Surrogate-model predictions

Task: estimate the ML-estimated HSE06 result for the Si–Si complex (Si_Al–Si_Al) in theta-Al2O3.
Answer: binding energy (positive if they attract) (between neutral defects) 1.06 eV

Q: What does surrogate HSE06 give for the N–Sn complex (N_O–Sn_Hf) in m-HfO2 (remark: shallow levels aren't counted)?
A: The transition level above valence band (+5/+4) is 0.57 eV.